BiCu4O3 (P4/nbm), (310) surface by ML-r2SCAN -> surface energy 0.5 J/m²